# Estimates from a network trained on simulations for materials that may not exist

ML-r²SCAN run on amorphous 38.2La₂O₃–24.4Ta₂O₅–37.4SiO₂ (mol%) (remark: a learned potential made the glass) finished: form. energy = -3.34 eV/atom
ML-r²SCAN run on V₂RuPt₃ (Cmmm, orthorhombic), (010) face finished: work function Φ = 4.79 eV
an ML model of the study of a defect (r2SCAN, against HSE06's band edges) run on Zn₂Mo₃O₈ (P6₃mc, hexagonal), In replacing Zn (remark: further charges may be stable) finished: E_f(defect) at EF = (EV + EC)/2 for the most favorable chemical potentials = 0.30 eV
ML-r²SCAN run on amorphous 55La₂O₃–45Ta₂O₅ (mol%) (remark: a learned potential made the glass) finished: form. energy = -3.31 eV/atom
ML-HSE06 with spin–orbit coupling run on In₀.₃₁₂₅Al₀.₆₈₇₅As₀.₆₂₅P₀.₃₇₅/Hg₀.₂₅Zn₀.₅Cd₀.₂₅S heterojunction, pseudomorphic on Si₀.₅₉₃₇₅Ge₀.₄₀₆₂₅(110) (remark: this method failed a lab check) finished: conduction band offset (Hg₀.₂₅Zn₀.₅Cd₀.₂₅S relative to In₀.₃₁₂₅Al₀.₆₈₇₅As₀.₆₂₅P₀.₃₇₅) = -0.54 eV
ML-HSE06 run on Ca(HSO₄)₂ (P2₁/c, monoclinic) finished: high-frequency dielectric constant = 2.29
ML-HSE06 with spin–orbit coupling run on AlAs0.1875Sb0.8125/In0.375Al0.625As on GaP0.0625Sb0.9375(001) (remark: this method failed a lab check) finished: conduction band offset (In₀.₃₇₅Al₀.₆₂₅As relative to AlAs₀.₁₈₇₅Sb₀.₈₁₂₅) = -0.52 eV
ML-r2SCAN+rVV10 run on La₄RhO₂S (P2/m, monoclinic) finished: bulk modulus K = 87 GPa
ML-r²SCAN run on Co₃RuO₆ (P4mm, tetragonal) finished: modulus of rigidity = 69 GPa
ML-r²SCAN run on Hf₃MnIr₂ (C2/m, monoclinic) finished: resistivity ρ at 300 K = 50 micro-ohm cm
ML-r2SCAN+rVV10 run on Y₄Si₃ (I-43d, cubic) finished: bulk modulus K = 73 GPa
ML-r2SCAN+U and HSE06 run on Tl₂FeBi₃F₁₈ (P-1, triclinic) finished: high-frequency dielectric constant = 3.00
ML-r2SCAN+rVV10 run on Hg2ScAsS2 (Cmc21), (110) surface finished: γ_surf = 0.40 J m⁻²
ML-r²SCAN run on La3Al4 (Immm) finished: bulk modulus K = 50.9 GPa
an ML model of a dielectric-dependent hybrid with spin–orbit coupling run on Ba0.5Pb0.5ZrO3/BaTiO3 on BiAl0.25Sc0.75O3(001) (remark: this method failed a lab check) finished: valence band offset (Ba₀.₅Pb₀.₅ZrO₃ relative to BaTiO₃) = 0.46 eV
ML-r²SCAN run on Zr₃Ni₈Pt (R3m, rhombohedral), (11-20) face finished: work function Φ = 4.18 eV
ML-r2SCAN with HSE06 band edges run on ZrB₂–O-terminated diamond (100) interface (remark: this method failed a lab check) finished: n-type barrier height = 3.57 eV
ML-r2SCAN+rVV10 run on Tl3CrSb2Te6 (C2/m) finished: enthalpy of formation = -0.29 eV/atom
ML-r2SCAN with HSE06's shift run on amorphous Hf65La35 oxynitride with 30% N (remark: a learned potential made the glass; this method failed a lab check) finished: predicted Tauc band gap = 3.57 eV
ML-r²SCAN run on amorphous W71B22Hf7 (remark: a learned potential made the glass) finished: energy of formation from the elements = 0.14 eV/atom
ML-r2SCAN+rVV10 with HSE06 band edges run on Sr₂ZnBiP (P2₁/m, monoclinic), Sm replacing Sr (remark: further charges may be stable; 4f levels left out) finished: (+/0) charge transition level above the VBM = 0.75 eV
ML-r²SCAN run on CaMnTaAs₂ (I-4m2, tetragonal) finished: plasma frequency ωp = 2.60 eV
ML-r2SCAN+U and HSE06 run on Co(VO)2(PO4)2·4H2O (P-1) finished: static dielectric constant = 7.0
ML-r²SCAN run on Au₂GaMn (Pm, monoclinic), (012) face finished: γ_surf = 0.89 J m⁻²